All values below are estimates from a machine-learned model of what the named method would give, not calculations or measurements. Some random noise has been added.

Question: For the Ba_Al–Ag_Al complex in B3 aluminum arsenide, what is the complex binding energy for neutral defects (positive if bound) in surrogate HSE06? Answer: about 0.7 eV.
For a Fe–Ru defect pair (Fe_i–Ru_i) in ZnO, the pairing energy (positive = bound) for neutral pair from neutral constituents at the surrogate HSE06 level of theory is 2.00 eV.
What does surrogate HSE06 give for the binding energy (positive if they attract) (between neutral defects) of a manganese–chromium defect pair (Mn(Hf)–Cr(i)) in monoclinic hafnium zirconate (No. 7, an ordered alloy)? about 6.8 eV.
For the N-Pt pair (N_{i}–Pt_{i}) in cubic boron arsenide (#216), the pair binding energy for neutral pair from neutral constituents (energy cost of separating the pair) expected from surrogate HSE06 is 2.9 eV.
Checked the surrogate HSE06 binding energy Eb for neutral pair from neutral constituents (energy released on pairing) for a pair made of a substitutional Br impurity at the Se site and the B interstitial (Br_Se–B_i) in 2H-WSe2 and got 0.50 eV.
[surrogate HSE06] The association energy (positive if bound) for neutral defects for C on O's site next to Te on O's site in rutile GeO2 (P42/mnm) is 1.5 eV.
